Estimated by a model fitted to DFT

MoSi₂ (001) (I4/mmm) deposited on Rh (111) (Fm-3m)
functional: ML-estimated r²SCAN+rVV10
work of separation: 5.21 J/m²

CaCO₃ (10-14) (R-3c) deposited on SrCaSi (001) (Pnma)
functional: ML-estimated r²SCAN+rVV10
work of separation: 0.94 J/m²

Nb₃Sn (100) (Pm-3n) deposited on Ta (100) (Im-3m)
functional: ML-estimated r²SCAN+rVV10
work of separation: 4.36 J/m²

W₂B (101) (I4/mcm) deposited on ZrSi₂ (010) (Cmcm)
functional: ML-estimated r²SCAN+rVV10
work of separation: 4.91 J/m²

NbPd₃ (001) (I4/mmm) deposited on SrSnO₃ (010) (Pnma)
functional: ML-estimated r²SCAN+rVV10
remark: this method failed a lab check: work of separation
work of separation: 3.83 J/m²

RuSe₂ (100) (Pa-3) deposited on AgGaSe₂ (101) (I-42d)
functional: ML-estimated r²SCAN+rVV10
work of separation: 0.65 J/m²

HoHg (110) (Pm-3m) deposited on MoB (001) (I4₁/amd)
functional: ML-estimated r²SCAN+rVV10
work of separation: 2.88 J/m²

W₂B (101) (I4/mcm) deposited on AgInSe₂ (101) (I-42d)
functional: ML-estimated r²SCAN+rVV10
remark: this method failed a lab check: work of separation
work of separation: 2.38 J/m²

R-3c LaAlO3(01-12) on Pnma GdScO3(100)
functional: ML-estimated r²SCAN+rVV10
work of separation: 1.58 J/m²

CdZnTe₂ (100) (P-4m2) [zincblende (110)] deposited on GeSe (100) (Pnma)
functional: ML-estimated r²SCAN+rVV10
work of separation: 0.28 J/m²

P-6m2 ZrTe(10-11) on Pm-3n V3Sb(100)
functional: ML-estimated r²SCAN+rVV10
work of separation: 2.83 J/m²

I41/amd TbAsO4(100) on I41/amd YPO4(100)
functional: ML-estimated r²SCAN+rVV10
work of separation: 1.77 J/m²

MgTa₂O₆ (100) (P4₂/mnm) deposited on RuSi (100) (P2₁3)
functional: ML-estimated r²SCAN+rVV10
work of separation: 1.02 J/m²

Ir₂P (100) (Fm-3m) deposited on WS₂ (0001) (P6₃/mmc)
functional: ML-estimated r²SCAN+rVV10
remark: this method failed a lab check: work of separation
work of separation: 1.69 J/m²

ZrB₂ (0001) (P6/mmm) deposited on CuGaSe₂ (101) (I-42d)
functional: ML-estimated r²SCAN+rVV10
remark: this method failed a lab check: work of separation
work of separation: 2.86 J/m²

Hf₂Si (101) (I4/mcm) deposited on Cu₂MgSiSe₄ (010) (Pmn2₁)
functional: ML-estimated r²SCAN+rVV10
remark: this method failed a lab check: work of separation
work of separation: 1.94 J/m²

WN (0001) (P-6m2) deposited on CuAl (10-1) (C2/m)
functional: ML-estimated r²SCAN+rVV10
work of separation: 4.7 J/m²

TiAl (101) (P4/mmm) deposited on PtGe (001) (Pnma)
functional: ML-estimated r²SCAN+rVV10
work of separation: 2.81 J/m²

TbHg (100) (Pm-3m) deposited on Al (110) (Fm-3m)
functional: ML-estimated r²SCAN+rVV10
work of separation: 2.53 J/m²

LaMg (100) (Pm-3m) deposited on Sr₂ZnN₂ (001) (I4/mmm)
functional: ML-estimated r²SCAN+rVV10
remark: this method failed a lab check: work of separation
work of separation: 1.93 J/m²

ZrPtGe (001) (Pnma) deposited on RbLaS₂ (10-14) (R-3m)
functional: ML-estimated r²SCAN+rVV10
remark: this method failed a lab check: work of separation
work of separation: 0.96 J/m²

KPrO₂ (10-14) (R-3m) deposited on ZnS (110) (F-43m)
functional: ML-estimated r²SCAN+rVV10
work of separation: 0.59 J/m²

PmPo (100) (Fm-3m) deposited on IrO₂ (100) (P4₂/mnm)
functional: ML-estimated r²SCAN+rVV10
work of separation: 3.03 J/m²

SrHfO₃ (010) (Pnma) deposited on SrHCl (001) (P4/nmm)
functional: ML-estimated r²SCAN+rVV10
work of separation: 0.74 J/m²

Pmc21 AlGaN2(100) [wurtzite (11-20)] on R-3m B6O(01-12)
functional: ML-estimated r²SCAN+rVV10
work of separation: 3.68 J/m²

Ir (111) (Fm-3m) deposited on GaP (100) (F-43m)
functional: ML-estimated r²SCAN+rVV10
remark: this method failed a lab check: work of separation
work of separation: 3.68 J/m²

Sr₃SnO (100) (Pm-3m) deposited on MgAu (100) (Pm-3m)
functional: ML-estimated r²SCAN+rVV10
work of separation: 1.74 J/m²

Ce (111)/baddeleyite-structured HfO₂ (001)
functional: ML-estimated r²SCAN+rVV10
remark: this method failed a lab check: a work of adhesion's change between two substrates
work of separation: 2.11 J/m²

Hf(0001) on MoSi2(101) (molybdenum disilicide structure)
functional: ML-estimated r²SCAN+rVV10
remark: this method has passed no lab check, and failed one on pairs that react
work of separation: 4.19 J/m²

TiRu (110) (Pm-3m) deposited on AgGaTe₂ (101) (I-42d)
functional: ML-estimated r²SCAN+rVV10
remark: this method failed a lab check: work of separation
work of separation: 2.24 J/m²

Ni₃N (0001) (P6₃22) deposited on Gd₂BiO₂ (101) (I4/mmm)
functional: ML-estimated r²SCAN+rVV10
work of separation: 1.94 J/m²

NbIr (110) (P4/mmm) deposited on TiCoSb (110) (F-43m)
functional: ML-estimated r²SCAN+rVV10
remark: this method failed a lab check: work of separation
work of separation: 4.06 J/m²